Machine-learning estimates (not calculations)

We ran ML-DFT (r2SCAN) on amorphous In62Sn26Zr12 oxide (remark: a learned potential made the glass) and found that its static dielectric constant is 17.